Estimates for ideal, clean interfaces

When Fm-3m GdSb(100) on P42/mnm RuO2(100) is calculated with ML-r2SCAN+rVV10, the ideal work of separation (W_sep) is 2.85 J m⁻². When monoclinic Ni3Sn4(100) on orthorhombic BaPd(111) is calculated with ML-r2SCAN+rVV10, the ideal work of separation (W_sep) is 2.15 J m⁻². We ran ML-r2SCAN+rVV10 on tetragonal ZrAl3(001) on cubic KMgF3(100) (remark: this method failed a lab check: work of separation) and found that its ideal work of separation (W_sep) is 0.67 J m⁻². When cubic YPt3(111) on cubic PtAl(111) is calculated with ML-r2SCAN+rVV10, the ideal work of separation (W_sep) is 3.45 J m⁻². When F-43m BP(110) on Pnma BaSi2O5(100) is calculated with ML-r2SCAN+rVV10, the ideal work of separation (W_sep) is 0.3 J m⁻². When Fm-3m Ni(111) on Pnma Ni3B(001) is calculated with ML-r2SCAN+rVV10, the ideal work of separation (W_sep) is 4.69 J m⁻². We ran ML-r2SCAN+rVV10 on Pm-3m TbMg(111) on P63/mmc Re(10-10) and found that its ideal work of separation (W_sep) is 3.57 J m⁻². We ran ML-r2SCAN+rVV10 on rhombohedral ScCl3(0001) on cubic CsH(100) and found that its ideal work of separation (W_sep) is 0.22 J m⁻². We ran ML-r2SCAN+rVV10 on Pm-3n Mo3Ga(100) on Cmmm CdUO4(010) (remark: this method failed a lab check: work of separation) and found that its ideal work of separation (W_sep) is 2.12 J m⁻². We ran ML-r2SCAN+rVV10 on the anti-rutile-type Ti2N(101)/Pb(111) interface (remark: this method has passed no lab check, and failed one on pairs that react) and found that its separation work is 1.99 J m⁻². We ran ML-r2SCAN+rVV10 on trigonal SrMg2As2(0001) on cubic GaN(100) and found that its ideal work of separation (W_sep) is 2.78 J m⁻². When the TiSi2(111) (C54 type)/Ca(001) interface is calculated with ML-r2SCAN+rVV10 (remark: this method has passed no lab check, and failed one on pairs that react), the separation work is 1.99 J m⁻². When P-4m2 Ga2AsP(112) [zincblende (110)] on Pnma LaAsTe(001) is calculated with ML-r2SCAN+rVV10, the ideal work of separation (W_sep) is 0.62 J m⁻². We ran ML-r2SCAN+rVV10 on Cmcm HfGe2(001) on Pnma BaCu2Se2(001) (remark: this method failed a lab check: work of separation) and found that its ideal work of separation (W_sep) is 1.84 J m⁻². When the rhombohedral perovskite-type LaAlO3(10−14)/Zn(0001) interface is calculated with ML-r2SCAN+rVV10 (remark: this method failed a lab check: a work of adhesion's change between two substrates), the separation work is 0.81 J m⁻². When fcc Au(111) on cubic TiIr3(100) is calculated with ML-r2SCAN+rVV10, the ideal work of separation (W_sep) is 4.08 J m⁻². When Pm-3m ZrRu(100) on F-43m CuI(100) is calculated with ML-r2SCAN+rVV10 (remark: this method failed a lab check: work of separation), the ideal work of separation (W_sep) is 1.88 J m⁻². When cubic ScPt3(111) on cubic CoAl(110) is calculated with ML-r2SCAN+rVV10, the ideal work of separation (W_sep) is 4.06 J m⁻². We ran ML-r2SCAN+rVV10 on hcp Lu(10-11) on cubic PbTe(100) (remark: this method failed a lab check: work of separation) and found that its ideal work of separation (W_sep) is 2.26 J m⁻². We ran ML-r2SCAN+rVV10 on hexagonal Pr(0001) on rock-salt PaN(111) and found that its ideal work of separation (W_sep) is 2.42 J m⁻². We ran ML-r2SCAN+rVV10 on Cmcm NiB(111) on I41/amd Sn(110) and found that its ideal work of separation (W_sep) is 1.79 J m⁻². We ran ML-r2SCAN+rVV10 on Fm-3m ZrC(100) on I4/m Zr5Te4(110) and found that its ideal work of separation (W_sep) is 1.18 J m⁻². We ran ML-r2SCAN+rVV10 on P63/mmc Ru(10-11) on P42/mnm MoO2(101) and found that its ideal work of separation (W_sep) is 3.16 J m⁻². When rock-salt PaN(100) on tetragonal Ta2Ni(110) is calculated with ML-r2SCAN+rVV10, the ideal work of separation (W_sep) is 3.53 J m⁻².